Surrogate-model predictions

* zinc-blende ZnTe, pair made of a substitutional N impurity at the Te site and a substitutional La impurity at the Zn site (NTe–LaZn): ML-estimated HSE06 binding energy (positive if they attract) (between neutral defects) 3.09 eV
* cuprite Cu2O, pair made of a Li interstitial and a substitutional F impurity at the O site (Li_{i}–F_{O}): ML-HSE06 binding energy (positive if they attract) (F_O(+1) + Li_i(+1) → F_O–Li_i(+2)) -0.48 eV
* h-BN, pair made of a substitutional O impurity at the N site and a substitutional F impurity at the N site (ON–FN): surrogate HSE06 binding energy (positive if they attract) (between neutral defects) 1.39 eV
* zinc-blende CdTe [F-43m, cubic], pair made of a substitutional Zn impurity at the Cd site and a substitutional Na impurity at the Cd site (ZnCd–NaCd): ML-estimated HSE06 binding energy (positive if they attract) (Na_Cd(-1) + Zn_Cd(0) → Na_Cd–Zn_Cd(-1)) 0.05 eV
* ZB InP, pair made of a substitutional O impurity at the P site and a substitutional B impurity at the In site (OP–BIn): surrogate HSE06 binding energy (positive if they attract) (B_In(0) + O_P(+1) → B_In–O_P(+1)) 0.44 eV
* hexagonal GaN, pair made of a substitutional In impurity at the Ga site and a substitutional Br impurity at the N site (InGa–BrN): ML-predicted HSE06 binding energy (positive if they attract) (Br_N(+2) + In_Ga(0) → Br_N–In_Ga(+2)) -0.09 eV
* monoclinic HfO2 [P21/c], Lu on Hf's site next to interstitial Na: surrogate HSE06 binding energy (positive if they attract) (Lu_Hf(-1) + Na_i(0) → Lu_Hf–Na_i(-1)) 0.19 eV
* 4H-SiC [P6_3mc, hexagonal], pair made of a substitutional Pt impurity at the C site and a substitutional As impurity at the Si site (PtC–AsSi): ML-HSE06 binding energy (positive if they attract) (As_Si(+1) + Pt_C(-1) → As_Si–Pt_C(0)) 1.26 eV
* cassiterite (SnO2), pair made of a Be interstitial and a substitutional Cl impurity at the O site (Be_{i}–Cl_{O}): surrogate HSE06 binding energy (positive if they attract) (Fermi level at mid-gap) -0.69 eV
* β-Ga2O3 [C2/m], Li on Ga's site next to Sr on Ga's site: estimated HSE06 binding energy (positive if they attract) (Fermi level at the conduction band's bottom) -0.6 eV
* hexagonal La2O3 [P-3m1, trigonal], pair made of a substitutional C impurity at the La site and a substitutional Al impurity at the La site (CLa–AlLa): ML-predicted HSE06 binding energy (positive if they attract) (Al_La(0) + C_La(-3) → Al_La–C_La(-3)) 0.55 eV
* anatase TiO2 [I41/amd], Ca on Ti's site next to N on O's site: ML-predicted HSE06 binding energy (positive if they attract) (Fermi level at the conduction band's bottom) -0.54 eV
* argutite (GeO2), pair made of a substitutional Zr impurity at the Ge site and a substitutional Cl impurity at the O site (ZrGe–ClO): surrogate HSE06 binding energy (positive if they attract) (Fermi level at the valence band's top) -0.02 eV
* β-Si3N4 [P63/m], La on Si's site next to Mg on Si's site: estimated HSE06 binding energy (positive if they attract) (La_Si(0) + Mg_Si(-1) → La_Si–Mg_Si(-1)) 0.91 eV
* ceria (CeO2) [Fm-3m], Lu on Ce's site next to Te on O's site: estimated HSE06 binding energy (positive if they attract) (Lu_Ce(+1) + Te_O(+6) → Lu_Ce–Te_O(+7)) 1.39 eV
* diamond cubic Si [Fd-3m], interstitial Cr next to interstitial vanadium (V, which isn't a vacancy): ML-HSE06 binding energy (positive if they attract) (Cr_i(+1) + vanadium_i(+1) → Cr_i–vanadium_i(+2)) 0.33 eV